formula; space group; case; method; remark; result
CsNaLiSb; Pmn2_1; Vac_{Na}, in the growth that favours it most; ML-r2SCAN+rVV10 with HSE06 band edges; further charges may be stable; formation energy with Fermi level in mid gap 0.36 eV
a-HfO2/HfTi interface, interfacial oxygen 7 nm⁻²; -; -; ML-r2SCAN; a learned potential made the glass; unrelaxed work of separation 3.31 J/m²
ThVO3; Pnma; Th migration by the vacancy mechanism, charge: 2, path: the easiest; ML-HSE06 on a learned potential's paths; -; migration barrier 3.00 eV
SiTe4O4F20(110) surface; I-4; -; ML-r2SCAN+rVV10; -; ionization energy 10.26 eV
RbNa2YF6; P21/c; -; ML-r2SCAN; -; mean electron mass 0.58 m_e
AuCrSe2(001) surface; P1; from the bulk band edges; ML-r2SCAN; -; ionization energy 5.45 eV
NiGeO3; C2/c; -; ML-r2SCAN+U, without spin-orbit coupling, averaged at 300 K, over all directions; -; mean hole mass 4.6 mₑ
GaGe6Te2Pd15; Pm; -; ML-r2SCAN; -; phonon-limited resistivity at 300 K 46.4 μΩ cm
Hg12WO7; R-3; -; ML-r2SCAN; -; estimated band gap 0.00 eV
R-3 CrCl3(0001) on P42/nmc HfO2(100); -; -; ML-r2SCAN+rVV10 with HSE06 band edges; -; valence offset (film less substrate) -1.57 eV
MnCoSi in contact with Ga2AsP(001); -; -; ML-r2SCAN; -; interface energy 2.44 J/m²
single-layer PdS2 on a Ni(100) electrode; -; -; ML-r2SCAN+rVV10 with HSE06 band edges; this method failed a lab check; electron barrier 0.80 eV
LaPt5 on InAlP2(110); -; -; ML-r2SCAN with HSE06 band edges; this method failed a lab check; electron barrier 1.17 eV
B12H17NO3Se; P-1; -; ML-r2SCAN+rVV10; -; hole mass 12.7 m_e
Y2Ti18Cd4O3(210) surface; P1; -; ML-r2SCAN; -; surface energy 1.74 J/m2
P2/c ZnWO4(010)/I-42d AgAlTe2(101) heterointerface; -; -; ML-r2SCAN+rVV10 with HSE06 band edges; -; valence offset (film less substrate) -3.11 eV
amorphous Zr62N30Ni8; -; -; ML-r2SCAN; a learned potential made the glass; formation energy -1.02 eV/atom
Mn8V4Co2B11; Pm; -; ML-r2SCAN; -; energy of formation -0.56 eV/atom
NaY7Zr6Rh14; R-3; -; ML-r2SCAN; -; shear modulus 35.9 GPa
GaAs; P6_3mc; Mg_{Ga}; ML-r2SCAN with HSE06 band edges; further charges may be stable; transition level above valence band (0/-1) 0.03 eV
crystalline Tc3TaN4 on amorphous HfO2; -; -; ML-r2SCAN; a learned potential made the glass; unrelaxed work of separation 2.24 J/m²
Li7LaAg2Se6; P3221; (0001) surface; ML-r2SCAN+rVV10; -; surface energy 0.49 J/m2
Ag2GaBS4; I-4; Vac_{B}, in the growth that favours it most; ML-r2SCAN with HSE06 band edges; further charges may be stable; formation energy with Fermi level in mid gap 1.57 eV
amorphous 56In2O3–22La2O3–22Ga2O3 (mol%); -; -; ML-r2SCAN+rVV10; a learned potential made the glass; formation energy -2.26 eV/atom